Surrogate-model predictions

| compound | system | theory | remark | result |
|---|---|---|---|---|
| 4H-silicon carbide | antimony–indium defect pair (Sb_C–In_Si) | surrogate HSE06 | shallow levels aren't counted | (+/0) thermodynamic transition level above the valence band edge 0.74 eV |
| m-hafnium dioxide | nitrogen–vacancy defect pair (Nᵢ–V_O) | ML-estimated HSE06 | shallow levels aren't counted | (4+/3+) thermodynamic transition level above the valence band edge 1.29 eV |